ML estimates for real and hypothetical materials (not calculations):

Formula  Symmetry  Functional  Elastic constant (C11) [GPa]
Co2PdO5  C2/c  ML-r2SCAN+U  374